Surrogate-model predictions

Compound	Symmetry	System	Method	Remark	Result
alpha-Al$_2$O$_3$	-	Ca–Hf defect pair (Ca$_{Al}$–Hf$_{Al}$)	estimated HSE06 hybrid DFT	-	binding energy of the complex for Ca$_{Al}^{-}$ + Hf$_{Al}^{0}$ ⇌ (Ca$_{Al}$-Hf$_{Al}$)$^{-}$ (positive if bound) 0.3 eV
baddeleyite (ZrO$_2$)	-	Cl–Si defect pair (Cl$_{O}$–Si$_{O}$)	ML-HSE06 hybrid DFT	shallow levels aren't counted	(2-/-) defect level above the top of the valence band 5.1 eV
HfZrO4	Pc	Al on Hf's site next to interstitial Cu, an ordered alloy	surrogate HSE06 hybrid DFT	-	binding energy of the complex for Fermi level at the host's own trapped hole's level (positive if bound) 0.72 eV
rock-salt MgO	-	interstitial Cl (Cl$_{i}$) diffusion, charge state -1	ML-predicted r2SCAN meta-GGA	-	migration barrier 1.08 eV